Machine-learning estimates for possibly hypothetical materials (not first-principles results):

ML-r2SCAN meta-GGA gives ZnCu3Sr2Sb4 (P-4m2, No. 115) an absorption of a small sphere in water (400 to 700 nm) of 11 μm²/μm³.
ML-r2SCAN meta-GGA predicts that V3SiSe2 (P-4, No. 81) has an absorption of a small sphere in water (400 to 700 nm) of 14 μm²/μm³.
ML-r2SCAN meta-GGA gives Al5Sr5Ge (P-6m2, No. 187) an absorption of a small sphere in water (400 to 700 nm) of 16 μm²/μm³.
ML-r2SCAN meta-GGA predicts that IrNi3Zn3Zr2 (P-62m, No. 189) has an absorption of a small sphere in water (400 to 700 nm) of 13 μm²/μm³.
ML-r2SCAN meta-GGA gives Sr2P2Sb (C2/c, No. 15) an absorption of a small sphere in water (400 to 700 nm) of 12 μm²/μm³.
ML-r2SCAN meta-GGA predicts that InHf24Ca3Ba8 (P2, No. 3) has an absorption of a small sphere in water (400 to 700 nm) of 18 μm²/μm³.
ML-r2SCAN meta-GGA predicts that CaGe3Au2 (C2/m, No. 12) has an absorption of a small sphere in water (400 to 700 nm) of 13 μm²/μm³.
ML-r2SCAN meta-GGA gives PtTi2C (R-3m, No. 166) an absorption of a small sphere in water (400 to 700 nm) of 13 μm²/μm³.
ML-r2SCAN meta-GGA gives ZnAl3Co4 (P4/mmm, No. 123) an absorption of a small sphere in water (400 to 700 nm) of 19 μm²/μm³.
ML-r2SCAN meta-GGA predicts that Cu6Mg6La (Immm, No. 71) has an absorption of a small sphere in water (400 to 700 nm) of 23 μm²/μm³.
ML-r2SCAN meta-GGA gives Ga5RhPd4 (P4/mmm, No. 123) an absorption of a small sphere in water (400 to 700 nm) of 26 μm²/μm³.
ML-r2SCAN meta-GGA gives Zr2Cr3Ni4Mo9Ir14 (P-3m1) an absorption of a small sphere in water (400 to 700 nm) of 8.1 μm²/μm³.
ML-r2SCAN meta-GGA predicts that AlRuLa (C2/m, No. 12) has an absorption of a small sphere in water (400 to 700 nm) of 14 μm²/μm³.
ML-r2SCAN meta-GGA predicts that MgRh5In4 (P4/mmm) has an absorption of a small sphere in water (400 to 700 nm) of 19 μm²/μm³.
ML-r2SCAN meta-GGA predicts that Sn2AgTh (P4/mmm, No. 123) has an absorption of a small sphere in water (400 to 700 nm) of 16 μm²/μm³.
ML-r2SCAN meta-GGA gives ZrTi8O3 (C2/m, No. 12) an absorption of a small sphere in water (400 to 700 nm) of 14 μm²/μm³.
ML-r2SCAN meta-GGA predicts that Ba3Mg9ScAl7SiRu (F-43m) has an absorption of a small sphere in water (400 to 700 nm) of 14 μm²/μm³.
ML-r2SCAN meta-GGA gives Ac5CO4 (I4/m, No. 87) an absorption of a small sphere in water (400 to 700 nm) of 29 μm²/μm³.
ML-r2SCAN meta-GGA predicts that Al3CuCa3 (C2/m, No. 12) has an absorption of a small sphere in water (400 to 700 nm) of 29 μm²/μm³.
ML-r2SCAN meta-GGA predicts that Ga6Zn2Ba (Immm, No. 71) has an absorption of a small sphere in water (400 to 700 nm) of 9 μm²/μm³.
ML-r2SCAN meta-GGA predicts that Sr2Mg3FeIr3Pt2 (P-1) has an absorption of a small sphere in water (400 to 700 nm) of 16 μm²/μm³.
ML-r2SCAN meta-GGA predicts that AlCuHf (P6_3/mmc, No. 194) has an absorption of a small sphere in water (400 to 700 nm) of 18 μm²/μm³.
ML-r2SCAN meta-GGA gives Fe6IrMg (P4/mmm, No. 123) an absorption of a small sphere in water (400 to 700 nm) of 15 μm²/μm³.
ML-r2SCAN meta-GGA predicts that RhNiNb2 (P4/mmm, No. 123) has an absorption of a small sphere in water (400 to 700 nm) of 12 μm²/μm³.
ML-r2SCAN meta-GGA gives Zn7CoBa2 (P-4m2, No. 115) an absorption of a small sphere in water (400 to 700 nm) of 21 μm²/μm³.
ML-r2SCAN meta-GGA gives AlCu3GePd11 (P4/mmm, No. 123) an absorption of a small sphere in water (400 to 700 nm) of 18 μm²/μm³.
ML-r2SCAN meta-GGA gives Ta3CuS6 (P6_3/mcm, No. 193) an absorption of a small sphere in water (400 to 700 nm) of 5.7 μm²/μm³.
ML-r2SCAN meta-GGA predicts that InAg2RhSc4 (R-3m, No. 166) has an absorption of a small sphere in water (400 to 700 nm) of 20 μm²/μm³.
ML-r2SCAN meta-GGA gives Au12Ni4Cu5Zn15Y8 (Fmmm, No. 69) an absorption of a small sphere in water (400 to 700 nm) of 22 μm²/μm³.
ML-r2SCAN meta-GGA predicts that ScRhSb2 (Cmcm) has an absorption of a small sphere in water (400 to 700 nm) of 13 μm²/μm³.
ML-r2SCAN meta-GGA gives PtY4Se3 (Cmmm, No. 65) an absorption of a small sphere in water (400 to 700 nm) of 17 μm²/μm³.
ML-r2SCAN meta-GGA predicts that Ag3Zn7Zr4Ca4 (P4/mmm, No. 123) has an absorption of a small sphere in water (400 to 700 nm) of 21 μm²/μm³.